Surrogate-model predictions for materials that may not exist

Q: What does ML-r2SCAN+rVV10 give for the Cu2O(111)/In(101) interface (remark: this method failed a lab check)?
A: The work of adhesion (capped at twice the metal surface energy) is 1.00 J/m².

Task: estimate the ML-r2SCAN+rVV10 result for the HfC(001)/Pd(111) interface (remark: this method failed a lab check).
Answer: work of adhesion (capped at twice the metal surface energy) 3.22 J/m²

Q: What does ML-r2SCAN+rVV10 give for the LaGaO3(100)/Ru(0001) interface (remark: this method failed a lab check)?
A: The work of adhesion (capped at twice the metal surface energy) is 1.78 J/m².

Task: estimate the ML-r2SCAN+rVV10 result for AgMg(110) on LiTaO3(11−20) (lithium niobate structure) (remark: this method failed a lab check).
Answer: work of adhesion (capped at twice the metal surface energy) 1.19 J/m²

Q: What does ML-r2SCAN+rVV10 give for Pb(111) on MgTiO3(10−14) (ilmenite structure) (remark: this method failed a lab check)?
A: The work of adhesion (capped at twice the metal surface energy) is 0.419 J/m².

Q: What does ML-r2SCAN+rVV10 give for the WB(112)/Cr(110) interface (remark: this method failed a lab check)?
A: The work of adhesion (capped at twice the metal surface energy) is 4.47 J/m².

Task: estimate the ML-r2SCAN+rVV10 result for the baddeleyite-structured ZrO2(−111)/Pt3Sn(111) interface (remark: this method failed a lab check).
Answer: work of adhesion (capped at twice the metal surface energy) 1.01 J/m²

Q: What does ML-r2SCAN+rVV10 give for the NiSi(111)/Pt(111) interface (remark: this method failed a lab check)?
A: The work of adhesion (capped at twice the metal surface energy) is 4.16 J/m².